Surrogate-model predictions

When Ge incorporated on the Si sublattice paired with Ca incorporated on the Si sublattice in β-Si3N4 (space group P63/m) is calculated with ML-estimated hybrid DFT (HSE06), the association energy for Ca_Si^0 + Ge_Si^0 → (Ca_Si-Ge_Si)^0 (isolated defects minus complex) is 0.23 eV.